Compound, Symmetry, Case, Theory, Result
(010) Sr₂LiS₃ surface, No. 70, -, ML-r²SCAN+rVV10, ionization potential 4.63 eV
MgTa₈Cr₂As₄Ru₇, No. 140, -, ML-r2SCAN meta-GGA, bulk modulus 217 GPa
Ga₃Mg₆La₂, No. 189, -, ML-r2SCAN meta-GGA, plasma frequency 2.92 eV
Ca2Si5N8, P21, (102) surface, ML-r²SCAN+rVV10, ionization potential 4.68 eV